* HgxCd1−xSe (x = 0.125)/InxGa1−xSb (x = 0.125) interface on ZnTe(001): ML-HSE06+SOC (remark: this method failed a lab check) VBM of the first layer relative to the second layer -1.35 eV
* GaP/Al0.375Ga0.625Sb on GaSb(110): ML-HSE06+SOC (remark: this method failed a lab check) VBM of the first layer relative to the second layer -0.36 eV
* AlAs0.625P0.375/In0.4375Ga0.5625P on GaAs(001): ML-HSE06+SOC (remark: this method failed a lab check) VBM of the first layer relative to the second layer -0.21 eV
* Al0.5625Ga0.4375As0.4375Sb0.5625/In0.5625Al0.4375As on GaAs0.75Sb0.25(001): ML-HSE06+SOC (remark: this method failed a lab check) VBM of the first layer relative to the second layer 0.52 eV
* Cd0.1875Mg0.8125Se/Al0.5Ga0.5As0.5Sb0.5 on GaSb(001): ML-HSE06+SOC (remark: this method failed a lab check) VBM of the first layer relative to the second layer -1.81 eV
* InxGa1−xAs (x = 0.8125)/AlxGa1−xSb (x = 0.75) interface on In0.9375Ga0.0625As(110): ML-HSE06+SOC (remark: this method failed a lab check) VBM of the first layer relative to the second layer -0.38 eV
* In0.1875Ga0.8125As/AlAs0.375P0.625 on AlAs0.25P0.75(001): ML-HSE06+SOC (remark: this method failed a lab check) VBM of the first layer relative to the second layer 1.08 eV
* Hg0.25Cd0.6875Mg0.0625Te/HgxMg1−xTe (x = 0.0625) interface on InSb(110): ML-HSE06+SOC (remark: this method failed a lab check) VBM of the first layer relative to the second layer 0.69 eV
* InxGa1−xAs (x = 0.5625)/In0.3125Al0.6875As0.3125P0.6875 interface on InP(001): ML-HSE06+SOC (remark: this method failed a lab check) VBM of the first layer relative to the second layer 0.45 eV
* MgS/InP on Si0.25Ge0.75(001): ML-HSE06+SOC (remark: this method failed a lab check) VBM of the first layer relative to the second layer -2.22 eV
* Sn/GaAs on GaAs(110): ML-HSE06+SOC (remark: this method failed a lab check) VBM of the first layer relative to the second layer 0.85 eV
* ZnSe1−xTex (x = 0.4375)/AlP interface on Al0.125Ga0.875As0.75Sb0.25(001): ML-HSE06+SOC (remark: this method failed a lab check) VBM of the first layer relative to the second layer 0.40 eV
* In0.625Al0.375As/In0.6875Al0.25Ga0.0625As on In0.9375Al0.0625P(001): ML-HSE06+SOC (remark: this method failed a lab check) VBM of the first layer relative to the second layer -0.08 eV
* Si1−xGex (x = 0.1875)/Si1−xGex (x = 0.46875) interface on GaSb(001): ML-HSE06+SOC (remark: this method failed a lab check) VBM of the first layer relative to the second layer -0.11 eV
* InxGa1−xAs (x = 0.3125)/MgS interface on AlAs0.6875P0.3125(001): ML-HSE06+SOC (remark: this method failed a lab check) VBM of the first layer relative to the second layer 2.54 eV
* ZnxMg1−xSe (x = 0.0625)/Zn0.25Cd0.4375Mg0.3125Se interface on InP(110): ML-HSE06+SOC (remark: this method failed a lab check) VBM of the first layer relative to the second layer -0.59 eV